Machine-learning estimates, not calculations

Pt₃Sn(111)–scheelite-type LiYF₄(101) interface | ML-r2SCAN+rVV10 (remark: this method failed a lab check: a work of adhesion's change between two substrates) | interfacial cleavage energy: 0.47 J m-2
orthorhombic ScSi(001)/face-centered cubic Au(100) stack | ML-r2SCAN+rVV10 | work of separation (WoS): 2.85 J m-2
rutile-type IrO₂(100)/orthorhombic MgB₄(101) stack | ML-r2SCAN+rVV10 (remark: this method failed a lab check: work of separation) | work of separation (WoS): 3.13 J m-2
monoclinic Pt₃Si(110)/orthorhombic AuSn₄(110) stack | ML-r2SCAN+rVV10 | work of separation (WoS): 2.09 J m-2
P-3m1 PtSe2(0001) on P-3m1 La2O2Se(01-11) | ML-r2SCAN+rVV10 (remark: this method failed a lab check: work of separation) | work of separation (WoS): 0.43 J m-2
tetragonal FePt(100)/hexagonal NiAs(101̄1) stack | ML-r2SCAN+rVV10 | work of separation (WoS): 3.47 J m-2
tetragonal TiAl(001)/tetragonal V₃B₂(201) stack | ML-r2SCAN+rVV10 | work of separation (WoS): 5.08 J m-2
tetragonal MnIr(112)/B2 TbZn(100) stack | ML-r2SCAN+rVV10 | work of separation (WoS): 4.15 J m-2
TiSi₂(001) [Fddd]/cubic ZrRu(110) stack | ML-r2SCAN+rVV10 | work of separation (WoS): 3.85 J m-2
Pb(111) on SnO(001) (litharge structure) | ML-r2SCAN+rVV10 (remark: this method failed a lab check: a work of adhesion's change between two substrates) | interfacial cleavage energy: 0.37 J m-2
P63/mmc Mg(10-11) on P4/mmm FePt(101) | ML-r2SCAN+rVV10 | work of separation (WoS): 2.82 J m-2
Pmn21 TaIrTe4(001) on P63/mmc V2AlC(0001) | ML-r2SCAN+rVV10 | work of separation (WoS): 1.88 J m-2